These calculated values have been blurred a little, so none is exact

We ran approximate r2SCAN on the Pd interstitial [+2] in TiO2 [I41/amd] (anatase) and found that its long-range migration barrier (in all three dimensions) is 1.39 eV.
When Zn migration by the interstitial mechanism in C [Fd-3m] (diamond-cubic, charge 0) is calculated with approximate r2SCAN (remark: At the lowest form the closed shell isn't the lowest electronic state; In r2SCAN, at the lowest form, the triplet lies only -0.04 eV from the closed shell before it relaxes, and no path was calculated in it), the diffusion barrier (along [1 0 -1]) is 2.08 eV.
When Mo_int(+1) in CdTe [F-43m] (zinc-blende, unpaired electrons: 5) is calculated with approximate r2SCAN, the migration barrier (in all three dimensions) is 0.48 eV.
We ran approximate r2SCAN on Mo_Cu–V_Cu pair in Cu [Fm-3m] (fcc) and found that its hopping barrier for long-range diffusion (in all three dimensions) is 0.67 eV.